Properties predicted by machine learning for possibly hypothetical materials

film of cubic MgS (100) on monoclinic La2Si2O7 (011), fit 2
functional: ML-r2SCAN+rVV10 with HSE06 band edges
valence-band offset (MgS minus La2Si2O7): 1.53 eV

monoclinic KMn5FePb2O13 in Cm, (001) face, from the bulk band edges
functional: ML-DFT (r2SCAN)
IP: 3.87 eV

amorphous Pb–Hf–Si–O (29.3 at.% Pb, 8.2 at.% Hf, 5.6 at.% Si and 56.9 at.% O)
functional: ML-r2SCAN with HSE06's shift
remark: a learned potential made the glass; this method failed a lab check
estimated band gap energy by the Tauc method: 3.06 eV

monoclinic Sr3SbP in P21/c
functional: ML-r2SCAN+rVV10
elastic shear modulus: 19.6 GPa